formula  symmetry  system  functional  remark  result
P21/c LaTaO4(001) on P3221 SiO2(10-10), fit 2  -  -  ML-r²SCAN+rVV10  this method failed a lab check  separation work 2.78 J/m2
Mn4Rh5Al3(11-20) surface  P3m1, #156  -  ML-r2SCAN  -  surface energy 1.92 J/m2
manganese(II) sulfide(11-20) surface  P63mc, #186  from the bulk band edges  ML-HSE06  -  IP 6.82 eV
CdSnAsP  R-3  -  ML-HSE06  -  high-frequency dielectric constant 11.1
a-Lu0.6Al0.4O1.5–GaN interface  -  -  ML-r²SCAN with hybrid band edges  a learned potential made the glass; this method failed a lab check  conduction band offset (insulator relative to the semiconductor) 1.79 eV
a-ZrO2/NiPd interface, with 2 interfacial O atoms per nm²  -  -  ML-r2SCAN  a learned potential made the glass  unrelaxed work of separation 2.06 J/m2
Ca3Mg2In(101) surface  P4/mmm, #123  -  ML-r2SCAN  -  electron work function 3.03 eV
Fr3CeY2Te6  C2/m, #12  cerium–yttrium anti-site defect pair, charge: 0  ML-r²SCAN+rVV10  -  energy required to interchange two atoms on nearby lattice sites 0.01 eV